crystal; symmetry; system; method; defect formation energy [eV]
Cr3GeO6; R-3; neutral Cr vacancy, Cr-rich; ML-r2SCAN meta-GGA; 4.9
KCuAgCS₄; I222; neutral silver vacancy defect (VAg), in the silver-rich limit; ML-r2SCAN+rVV10; 0.7
Nb₃AlB₃; Cmcm; neutral aluminum vacancy defect (VAl), in the aluminum-rich limit; ML-r2SCAN meta-GGA; 1.9
LaRhSi₂; Cmcm; neutral rhodium vacancy defect (VRh), in the rhodium-rich limit; ML-r2SCAN meta-GGA; 2.7
BaMgNi₂; Pmma; neutral magnesium vacancy defect (VMg), in the magnesium-rich limit; ML-r2SCAN meta-GGA; 1.2
Bi₄AsSe₄; I4/m; neutral selenium vacancy defect (VSe), in the selenium-rich limit; ML-r2SCAN meta-GGA; 1.1
Mg₁₄AgIn; P4/mmm; neutral magnesium vacancy defect (VMg), in the magnesium-rich limit; ML-r2SCAN meta-GGA; 0.4
LaScZn₃; Cmcm; neutral scandium vacancy defect (VSc), in the scandium-rich limit; ML-r2SCAN meta-GGA; 2.4
Mn₂PtWO₆; P1; neutral oxygen vacancy defect (VO), in the oxygen-rich limit; ML-r2SCAN+U; 3.7
BaPa₄O₆; P4/mmm; neutral protactinium vacancy defect (VPa), in the protactinium-rich limit; ML-r2SCAN meta-GGA; 1.4
YMnBSi; P4/nmm; neutral yttrium vacancy defect (VY), in the yttrium-rich limit; ML-r2SCAN meta-GGA; 4.1
B₂O₃; Cc; neutral boron vacancy defect (VB), in the boron-rich limit; ML-r2SCAN meta-GGA; 10.1
Mg3IrO6; Ia-3; neutral Mg vacancy, Mg-rich; ML-r2SCAN meta-GGA; 8.0
Y₂Mn₄Si₅; Ibam; neutral manganese vacancy defect (VMn), in the manganese-rich limit; ML-r2SCAN meta-GGA; 1.6
RaGdCuS3; Cmcm; neutral S vacancy, S-rich; ML-r2SCAN+rVV10; 4.2
GaVO₄; P2/c; neutral oxygen vacancy defect (Va(O)), in the oxygen-rich limit; ML-r2SCAN meta-GGA; 3.1
KAg₃Te₂; C2/m; neutral silver vacancy defect (VAg), in the silver-rich limit; ML-r2SCAN+rVV10; 0.2
Ca2AlFe2CuB2O14; P-1; neutral Cu vacancy, Cu-rich; ML-r2SCAN meta-GGA; 3.9
Na2CoGeO4; Pmn21; neutral O vacancy, O-rich; ML-r2SCAN+U; 4.1
Cs₂Cu₂ThS₄; P2₁; neutral sulfur vacancy defect (VS), in the sulfur-rich limit; ML-r2SCAN+rVV10; 4.0
C₁₆H₂₂N₈NiO₁₀; P-1; neutral nickel vacancy defect (VNi), in the nickel-rich limit; ML-r2SCAN meta-GGA; 3.9
CdRu₄O₁₀; P4₂/mnm; neutral oxygen vacancy defect (VO), in the oxygen-rich limit; ML-r2SCAN meta-GGA; 3.0
V2SiSe5; P-1; neutral Si vacancy, Si-rich; ML-r2SCAN+rVV10; 2.4
Zr₃SiO₈; I-42m; neutral zirconium vacancy defect (VZr), in the zirconium-rich limit; ML-r2SCAN meta-GGA; 16.0
Zr₃Ti₃PdO₁₄; I4₁/a; neutral oxygen vacancy defect (VO), in the oxygen-rich limit; ML-r2SCAN meta-GGA; 2.0
Sr₄LaAsSe₄; P4₂/m; neutral selenium vacancy defect (VSe), in the selenium-rich limit; ML-r2SCAN+rVV10; 5.0
ThNbZr₂N₄; R3m; neutral nitrogen vacancy defect (VN), in the nitrogen-rich limit; ML-r2SCAN meta-GGA; 3.1
C10H10Cl4N6Zn; Cmc21; neutral Cl vacancy, Cl-rich; ML-r2SCAN+rVV10; 3.1
Fe2CuSi4; Cmcm; neutral Si vacancy, Si-rich; ML-r2SCAN meta-GGA; 1.5
BaAgS5; C2/c; neutral Ag vacancy, Ag-rich; ML-r2SCAN+rVV10; 0.9
CaMnSbI; P3m1; neutral iodine vacancy defect (VI), in the iodine-rich limit; ML-r2SCAN+rVV10; 3.5
La₆Co₃Ga; P2₁/m; neutral gallium vacancy defect (VGa), in the gallium-rich limit; ML-r2SCAN meta-GGA; 1.4